the junction between strontium hafnate and BaZrxGe1−xO3 (x = 0.5), pseudomorphic on PrScO3(001) was studied in an ML model of a dielectric-dependent hybrid + SOC (remark: this method failed a lab check), where its valence band offset of the first layer with respect to the second layer equals -0.22 eV.

Within an ML model of a dielectric-dependent hybrid + SOC, the junction between SrxCa1−xTiO3 (x = 0.5) and lanthanum gallate, pseudomorphic on Ba0.5Sr0.5Zr0.75Sn0.25O3(001) (remark: this method failed a lab check) is found to have a valence band offset of the first layer with respect to the second layer of 0.35 eV.

BaZr0.75Ti0.25O3/SrSnO3 on PbSnO3(001) was studied in an ML model of a dielectric-dependent hybrid + SOC (remark: this method failed a lab check), where its valence band offset of the first layer with respect to the second layer equals 0.37 eV.

Within an ML model of a dielectric-dependent hybrid + SOC, the junction between CaxPb1−xZrO3 (x = 0.5) and strontium stannate, pseudomorphic on SrTiO3(001) (remark: this method failed a lab check) is found to have a valence band offset of the first layer with respect to the second layer of 1.91 eV.